These calculated values have been blurred a little, so none is exact.

In approximate r2SCAN meta-GGA, the segregation energy (from the interior of Si0.5Ge0.5) associated with substitutional Sn on Ge or Si sites at the Si₀.₅Ge₀.₅/Si(001) interface (incorporated dose: 1.69x10^14 at/cm2) (remark: the alloy is an ordered stand-in) is -0.05 eV.
Note that the approximate r2SCAN meta-GGA vacancy formation energy for Re migration by the vacancy mechanism in Ta (Im-3m, bcc, on Ta's site, paired with a vacancy of Ta) is about 3.01 eV.
Q: What is the approximate r2SCAN meta-GGA lowest energy found relative to the nearest pair (charge 0, 4.76 Å apart) for an antimony-for-tin substitution complexed with a gallium-for-tin substitution in tetragonal rutile tin dioxide? A: 0.12 eV.
The approximate HSE06 hybrid DFT number for the binding energy (positive if they attract) (between neutral defects) of a hydrogen interstitial defect complexed with a niobium-for-titanium substitution in antiferrodistortive strontium titanate (remark: sensitive to the host's soft mode; the perfect host can distort, which the reference lacks) is about -0.61 eV.
The approximate r2SCAN meta-GGA number for the vacancy formation energy of diffusion of the Nb_Au-V_Au complex in fcc gold (Fm-3m) is about 0.19 eV.
The approximate HSE06 hybrid DFT result for the top of the highest hop in which the guest moves of diffusion of the Ge_B-V_B complex in zinc blende boron arsenide (F-43m, charge state -2) is about 1.55 eV.
For the work of separation for V₆Si₅(010) on top of CdAs₂O₆(10-10) (remark: this method failed a lab check: work of separation), the approximate r2SCAN+rVV10 value is about 4.20 J/m².
For Al0.6875Ga0.3125P/GaAs on GaAs(110), we find the approximate HSE06 + spin-orbit coupling electron barrier from the first layer into the second to be -0.13 eV.
Entry for Taᵢ migration in wurtzite beryllium oxide (P6₃mc, charge state +5) (remark: r2SCAN's barrier changed by +0.32 eV from the smaller supercell to the larger, so it may not be converged in the cell's size; In r2SCAN another form that isn't compact lies up to 0.2 eV below the one that the barrier counts from): approximate r2SCAN meta-GGA migration barrier (within the (0 0 1) plane) = about 1.8 eV.
The approximate HSE06 + spin-orbit coupling value of the electron barrier from the first layer into the second for In0.3125Al0.6875P/In0.5Al0.0625Ga0.4375P on GaP0.625Sb0.375(001) is 0.25 eV.
In the approximate HSE06 hybrid DFT description of a magnesium-for-gallium substitution complexed with a carbon-for-oxygen substitution in monoclinic gallium oxide, the binding energy (positive if they attract) (between neutral defects) is about 1.63 eV.
Method: approximate HSE06 hybrid DFT; property: migration barrier (along [0 0 1]); structure: Clᵢ migration in orthorhombic disilicon dinitride oxide (Cmc2₁, charge state -1); value: 0.5 eV.
The approximate r2SCAN+rVV10 value of the unrelaxed work of separation for 1L WSSe (Se side down) contacted by Ta(100) is about 1.9 J/m².
